Machine-learning estimates, not calculations

Q: What does estimated HSE06 hybrid DFT give for Be incorporated on the W sublattice complexed with a Se monovacancy in 2H-WSe2?
A: The binding energy for (Be_W-V_Se)[0] from Be_W[0] + V_Se[0] (positive = bound) is 1.48 eV.

Task: estimate the surrogate r2SCAN meta-GGA result for S interstitial migration in zincblende ZnTe (No. 216) (doubly positive).
Answer: migration barrier 0.76 eV

Task: estimate the surrogate HSE06 hybrid DFT result for P interstitial migration in wurtzite AlN (No. 186) (net charge +5).
Answer: migration barrier 3.08 eV

Q: What does estimated HSE06 hybrid DFT give for Li incorporated on the Zr sublattice complexed with N incorporated on the O sublattice in baddeleyite (ZrO2)?
A: The binding energy for neutral pair from neutral constituents (positive = bound) is 4.24 eV.

Task: estimate the ML-estimated HSE06 hybrid DFT result for Bi on C's site next to Sc on C's site in C (Fd-3m).
Answer: binding energy for neutral pair from neutral constituents (positive = bound) 4.24 eV

Q: What does ML-HSE06 hybrid DFT give for Ti incorporated on the Al sublattice complexed with the Be interstitial in alpha-Al2O3 (No. 167) (remark: shallow levels aren't counted)?
A: The acceptor ionization energy (0/-) is 6.53 eV.

Task: estimate the estimated r2SCAN meta-GGA result for Sb interstitial migration in zircon-type HfSiO4 (No. 141) (net charge +5).
Answer: migration barrier 2.07 eV

Q: What does estimated r2SCAN meta-GGA give for Sn interstitial migration in bixbyite Sc2O3 (No. 206) (doubly positive)?
A: The migration barrier is 1.58 eV.

Q: What does ML-HSE06 hybrid DFT give for As incorporated on the O sublattice complexed with the H interstitial in wurtzite ZnO?
A: The binding energy for (As_O-H_i)[2+] from As_O[+] + H_i[+] (positive = bound) is -0.2 eV.

Task: estimate the surrogate HSE06 hybrid DFT result for Sb incorporated on the Si sublattice complexed with the F interstitial in α-quartz SiO2 (No. 154).
Answer: binding energy for (Sb_Si-F_i)[2-] from Sb_Si[-] + F_i[-] (positive = bound) -0.18 eV

Task: estimate the ML-estimated HSE06 hybrid DFT result for B on Zr's site next to Ta on Hf's site in HfZrO4 (Pc) (an ordered alloy) (remark: shallow levels aren't counted).
Answer: (4-/5-) thermodynamic transition level above the valence band edge 5.52 eV

Task: estimate the ML-predicted HSE06 hybrid DFT result for Ge incorporated on the In sublattice complexed with the Cu interstitial in zincblende InP.
Answer: binding energy for (Ge_In-Cu_i)[0] from Ge_In[+] + Cu_i[+] + 2 e⁻ (positive = bound) -0.24 eV